These notes report only estimates from a machine-learned model of what the named methods would give, not calculations or measurements. Some random noise has been added.

Question: For a pair of adjacent defects in zinc-blende BAs comprising F at an interstitial site and La on the B sublattice, what is the neutral complex binding energy in estimated HSE06? Answer: 1.89 eV.
The table lists the estimated r2SCAN interface segregation energy (lowest-energy interface site minus semiconductor bulk site) for Bi occupying one Ge site at the interface that Ge(111) forms with GdSi2 (remark: an idealized interface) as about -1.8 eV.
The table lists the estimated HSE06 pairing energy (isolated neutral defects minus neutral pair, positive if bound) for the Mo interstitial paired with the Nb_i defect at nearest-neighbour distance in bulk hexagonal BN as about 2.2 eV.
If estimated r2SCAN is used for the Ir(001)-on-fluorite-type CaF2(111) interface carrying an amount of N equivalent to 0.60 ML (remark: not checked against measurements), the resulting relaxed work of adhesion is about 0.1 J/m².
Applied to a single Pd atom replacing Ge and the Nb_i defect side by side in SiGe, ordered as zinc blende (the real alloy is random), estimated HSE06 gives the binding energy (separated minus paired, all defects neutral) as 2.0 eV.
Entry for the 1NN complex of a single Mn interstitial with the B_i defect in SiGe, ordered as zinc blende (the real alloy is random): estimated HSE06 binding energy (neutral pair relative to its separate neutral parts, positive if bound) = 2.56 eV.
In the case of N occupying one Si site at the junction of Cu and Si(110) (remark: an idealized interface), the segregation energy per atom (most stable interface position minus a position inside the semiconductor) from estimated r2SCAN is about -1.97 eV.
If you need the binding energy (cost of moving the two defects far apart, all species neutral) for Mn substituting for Si and an interstitial Fe atom side by side in SiC (P63mc), estimated HSE06 gives 3.3 eV.
We consider the interface between Al3Sc(111) and fluorite-type CaF2(111) containing N at a coverage of 1/2 ML (remark: not checked against measurements), for which the estimated r2SCAN impurity-modified work of separation is about 0.81 J/m2.
Evaluating the work of adhesion (energy per area to part the interface into relaxed surfaces, leaving the impurity where the energy is lower) for AgMg(110)/Si-ended 312 MAX-type Ti3SiC2(0001) with 9.0 atoms of B per square nanometre between film and substrate (remark: not checked against measurements) with estimated r2SCAN gives about 1.4 J/m2.
If you need the neutral-pair binding energy (positive when the pair is more stable than its separate neutral parts) for the vanadium-on-Zn substitution paired with the Si_Zn substitutional defect at nearest-neighbour distance in zinc-blende ZnTe, estimated HSE06 gives 0.7 eV.
For anti-CdI2-type Ta2C(01-12) coated with Bi(0001), with 2.2e14 C atoms per square centimetre at the boundary (remark: not checked against measurements), we find the estimated r2SCAN relaxed work of adhesion to be 1.14 J/m2.
Next is SiGe, ordered as zinc blende (the real alloy is random) containing the Au_i defect and Fe on the Ge sublattice as nearest neighbours, where estimated HSE06 puts the neutral-pair binding energy (positive when the pair is more stable than its separate neutral parts) at 1.4 eV.
Q: What is the estimated r2SCAN+rVV10 interfacial work of separation for Sb(0001) on TiSi(210) (FeB structure) with Cr at 4.1 atoms per nm² trapped beneath the film (remark: this method has passed no lab check, and failed one on pairs that react)? A: 1.71 J/m2.
The bulk-to-interface transfer energy (dopant energy at the best interface site minus that in the semiconductor) that estimated r2SCAN assigns to an interstitial Co atom at the buried interface of Zn-covered Si(111) (remark: an idealized interface) is -1.62 eV.
When a single Cr interstitial and one Nb atom in place of a host Mg atom on neighbouring sites in MgO (remark: all defects neutral) is treated with estimated HSE06, the binding energy is 4.2 eV.
Estimated r2SCAN+rVV10 relaxed interfacial work of separation for the interface between Pd(001) and polar orthorhombic hafnia-type HfO2(210) containing 1.3e15 atoms/cm² of H (remark: this method failed a lab check: a work of adhesion's change between two substrates): 0.94 J/m².
